# Machine-learning estimates for possibly hypothetical materials (not simulated directly)

We ran ML-r2SCAN+rVV10 on Ba₃CeMgSbAs₃ (space group P2₁/m) (at 300 K) and found that its heat-carrier mean free path (median) is 31 nm.
We ran ML-r2SCAN+rVV10 on K₂NaBP₂ (space group C2/m) (at 300 K) and found that its heat-carrier mean free path (median) is 9 nm.
When CaZnCr₂O₈ (space group P6̄2c) (at 300 K) is calculated with ML-DFT (r2SCAN), the heat-carrier mean free path (median) is 8 nm.
We ran ML-r2SCAN+rVV10 on CsKTe (space group P4/nmm) (at 300 K) and found that its heat-carrier mean free path (median) is 10 nm.
We ran ML-DFT (r2SCAN) on MgAs₂O₆ (space group P3̄1m) (at 300 K) and found that its heat-carrier mean free path (median) is 43 nm.
We ran ML-r2SCAN+U on Ga2AlYO6 (space group R3) (at 300 K) and found that its heat-carrier mean free path (median) is 41 nm.
When Sr₄LaTiGa₂Se₁₀ (space group Cmc2₁) (at 300 K) is calculated with ML-r2SCAN+rVV10, the heat-carrier mean free path (median) is 17 nm.
We ran ML-r2SCAN+rVV10 on ZnInAlSSe₃ (space group P1) (at 300 K) and found that its heat-carrier mean free path (median) is 114 nm.
When BaPdPtO₆ (space group P312) (at 300 K) is calculated with ML-DFT (r2SCAN), the heat-carrier mean free path (median) is 21 nm.
We ran ML-r2SCAN+rVV10 on CuAlGe₂S₆ (space group C2) (at 300 K) and found that its heat-carrier mean free path (median) is 84 nm.
When CaGd4O7 (space group P63/m) (at 300 K) is calculated with ML-DFT (r2SCAN), the heat-carrier mean free path (median) is 43 nm.
We ran ML-DFT (r2SCAN) on Sm₃AgSiS₇ (space group P6₃) (at 300 K) and found that its heat-carrier mean free path (median) is 38 nm.
When LiEuAs₄Se₁₂ (space group C2/c) (at 300 K) is calculated with ML-DFT (r2SCAN), the heat-carrier mean free path (median) is 11 nm.
We ran ML-DFT (r2SCAN) on spinel MnSc₂S₄ (at 300 K) and found that its heat-carrier mean free path (median) is 117 nm.
We ran ML-DFT (r2SCAN) on Ba₃MgRhO₆ (space group P2) (at 300 K) and found that its heat-carrier mean free path (median) is 33 nm.
We ran ML-r2SCAN+rVV10 on C₄H₆PtS₆ (space group P2₁/c) (at 300 K) and found that its heat-carrier mean free path (median) is 16 nm.
When CoHfF₆ (space group P1̄) (at 300 K) is calculated with ML-DFT (r2SCAN), the heat-carrier mean free path (median) is 8 nm.
We ran ML-r2SCAN+rVV10 on Sr₂GaSbS₅ (space group Cmc2₁) (at 300 K) and found that its heat-carrier mean free path (median) is 13 nm.
When mullite-type GdMn₂O₅ (at 300 K) is calculated with ML-r2SCAN+U, the heat-carrier mean free path (median) is 99 nm.
We ran ML-DFT (r2SCAN) on MgZn₃S₄ (space group P4̄3m) (at 300 K) and found that its heat-carrier mean free path (median) is 252 nm.
We ran ML-r2SCAN+U on C₃H₇MnNO₇ (space group P2₁2₁2₁) (at 300 K) and found that its heat-carrier mean free path (median) is 7 nm.
When SrZnFe₂F₈ (space group Cmmm) (at 300 K) is calculated with ML-r2SCAN+U, the heat-carrier mean free path (median) is 5 nm.
We ran ML-r2SCAN+rVV10 on Na₂CsSb (space group Cmcm) (at 300 K) and found that its heat-carrier mean free path (median) is 14 nm.
When M'-europium orthotantalate (at 300 K) is calculated with ML-DFT (r2SCAN), the heat-carrier mean free path (median) is 31 nm.